## Ir(001) deposited on Ga2O3(100) (β-gallia structure)
ML-r²SCAN+rVV10 results
remark: this method failed a lab check
work of separation (WoS): 1.15 J/m²